# Learned estimates of DFT results for known or invented materials (not first-principles results)

Crystal & Space group & Functional & Vibrational free energy (50 K) [meV/atom] \\
\hline
bismuth tungsten oxide (Bi$_2$W$_3$O$_{12}$) & No. 14 & ML-r²SCAN & 66.8 \\
KCs$_6$TeI$_5$ & No. 146 & ML-r2SCAN+rVV10 & 9.0 \\
Al$_2$BSbIr$_2$S$_6$O$_6$ & No. 7 & ML-r²SCAN & 72.0 \\
Mo$_2$TlO$_2$Cl$_7$ & No. 59 & ML-r2SCAN+U+rVV10 & 38.9 \\
Sc$_3$Si$_3$NiAu$_5$C & No. 8 & ML-r²SCAN & 36.5 \\
platinum oxide (PtO$_2$) & No. 60 & ML-r²SCAN & 78.9 \\
LiAsSeS & No. 6 & ML-r²SCAN & 31.3 \\
zirconium arsenide (Zr$_2$As) & No. 62 & ML-r²SCAN & 30.7 \\
Rh$_4$CoFe$_3$Am$_4$O$_{16}$ & No. 111 & ML-r2SCAN+U & 59.1 \\
NbRbGe$_2$S$_7$ & No. 5 & ML-r2SCAN+rVV10 & 39.1 \\
AlMnAg$_2$S$_4$ & I-4, #82 & ML-r2SCAN+rVV10 & 36.6 \\
strontium neodymium oxide (Sr$_2$Nd$_2$O$_5$) & No. 14 & ML-r²SCAN & 45.5 \\
Sc$_4$BaSb$_2$O$_{12}$ & No. 87 & ML-r²SCAN & 69.0 \\
CeAlCa$_2$Si$_2$O$_9$F & No. 1 & ML-r²SCAN & 77.7 \\
cesium tantalum niobium oxide (Cs$_3$TaNb$_2$O$_9$) & No. 2 & ML-r²SCAN & 56.9 \\
V$_2$Cr$_2$OF$_6$ & No. 227 & ML-r2SCAN+U & 52.2 \\
silver aluminum fluoride (AgAlF$_6$) & No. 148 & ML-r²SCAN & 60.0 \\
FeTeO$_4$F & No. 2 & ML-r2SCAN+U & 67.3 \\
barium gadolinium manganese oxide (Ba$_5$Gd$_8$Mn$_4$O$_{21}$) & No. 87 & ML-r2SCAN+U & 47.6 \\
Gd4HfZr2Be2O14 & P-1 & ML-r²SCAN & 68.5 \\
rhodium iodide (RhI$_3$) & No. 12 & ML-r2SCAN+rVV10 & 20.1 \\
Zn2AlTaN4 & P1 & ML-r²SCAN & 74.5 \\
Cd2Al2S5 & P21 & ML-r²SCAN & 43.3 \\
thallium holmium niobium oxide (TlHoNb$_4$O$_{12}$) & No. 15 & ML-r²SCAN & 65.9 \\